Q: What does ML-r²SCAN give for glassy 43.9Ta2O5–56.1HfO2 (mol%) (remark: a learned potential made the glass)?
A: The static dielectric constant is 18.

Q: What does ML-r²SCAN give for glassy In20Ge19Se47S14 (remark: a learned potential made the glass)?
A: The static dielectric constant is 14.

Task: estimate the ML-r²SCAN result for amorphous Si69Cu18B13 oxide (remark: a learned potential made the glass).
Answer: static dielectric constant 4.5

Task: estimate the ML-r²SCAN result for glassy 36.9La2O3–31.2HfO2–27SiO2–5Al2O3 (mol%) (remark: a learned potential made the glass).
Answer: static dielectric constant 18